Task: estimate the ML-HSE06 result for Rh6Ca6BrF23 (Cm).
Answer: estimated band gap 2.44 eV

Q: What does ML-HSE06 give for Ni2GeF8 (C2/m)?
A: The estimated band gap is 6.05 eV.

Q: What does ML-HSEsol give for ordered Sr2Cd0.125Zn0.875P2 (P1)?
A: The estimated band gap is 1.46 eV.

Q: What does ML-HSE06 give for LiCoC4O4 (P-43m)?
A: The estimated band gap is 5.67 eV.

Q: What does ML-HSE06 give for Li2BScO4 (I-4m2)?
A: The estimated band gap is 4.91 eV.

Q: What does ML-HSE06 give for ordered K0.75Na0.25TaCl6 (R-3)?
A: The estimated band gap is 4.01 eV.

Task: estimate the ML-HSE06+D3 result for Sc(OH)2F (P21/m).
Answer: estimated band gap 6.27 eV

Q: What does ML-HSE06+D3 give for ordered CdTe0.75S0.25 (Pmm2)?
A: The estimated band gap is 1.35 eV.

Task: estimate the ML-HSE06 result for Cs2RbHgCl5 (I4/mcm).
Answer: estimated band gap 3.76 eV

Task: estimate the ML-HSE06 result for CsPbInBr6 (P312).
Answer: estimated band gap 3.76 eV

Q: What does ML-GW (G0W0 from r²SCAN) give for zinc pyroarsenate (C2/c)?
A: The estimated band gap is 5.03 eV.

Q: What does ML-GW (G0W0 from r²SCAN) give for La2Zn3Cu2SeS6 (Amm2)?
A: The estimated band gap is 2.04 eV.

Task: estimate the ML-HSE06 result for Fr3CsTe7Pt5 (Fmmm).
Answer: estimated band gap 1.47 eV

Q: What does ML-G0W0 with spin-orbit coupling give for Ca2OCl2 (P21/c)?
A: The estimated band gap is 7.06 eV.

Q: What does ML-DD-r²SCANH give for Na2Mg12ScAlO16 (Pmmm)?
A: The estimated band gap is 8.12 eV.

Q: What does ML-HSE06 give for Sc2ZrNbO (P4/mmm)?
A: The estimated band gap is 0.00 eV.

Q: What does ML-HSE06 give for ThNpCdSe4 (C2/m)?
A: The estimated band gap is 0.65 eV.

Q: What does ML-HSE06 give for N2PdPtH6 (R-3)?
A: The estimated band gap is 1.43 eV.

Q: What does ML-HSE06 give for Ca2PtGeN (P4/mmm)?
A: The estimated band gap is 0.00 eV.

Q: What does ML-HSE06 give for Ca2Y3NpN6 (C2/m)?
A: The estimated band gap is 1.43 eV.

Q: What does ML-HSE06 give for Pd2PoO6 (P2/m)?
A: The estimated band gap is 1.19 eV.

Task: estimate the ML-GW (G0W0 from r²SCAN) result for InGa28Bi3O48 (P-1).
Answer: estimated band gap 4.43 eV

Q: What does ML-GW (G0W0 from r²SCAN) give for Ag2Se (Pnma)?
A: The estimated band gap is 0.37 eV.

Task: estimate the ML-HSE06 result for VMoAs4 (R3).
Answer: estimated band gap 0.00 eV

Q: What does ML-GW (G0W0 from r²SCAN) give for YLu3Mg2S8 (P-3m1)?
A: The estimated band gap is 3.95 eV.

Task: estimate the ML-HSE06 result for Na3RuH7 (P42/mnm).
Answer: estimated band gap 3.96 eV

Q: What does ML-HSE06 give for C18H18CuN8O16 (P-1)?
A: The estimated band gap is 3.63 eV.

Task: estimate the ML-HSE06 result for SrCdBiH (P4/nmm).
Answer: estimated band gap 0.64 eV

Q: What does ML-HSE06 give for ordered Rb0.5K0.5AuPo (P-3m1)?
A: The estimated band gap is 0.00 eV.

Q: What does ML-HSE06 give for Ga2TeSe (P63mc)?
A: The estimated band gap is 1.19 eV.

Task: estimate the ML-HSE06 result for Rb4LaCe3S8 (R-3m).
Answer: estimated band gap 3.05 eV

Q: What does ML-HSE06 give for monoclinic H6TeO6?
A: The estimated band gap is 5.23 eV.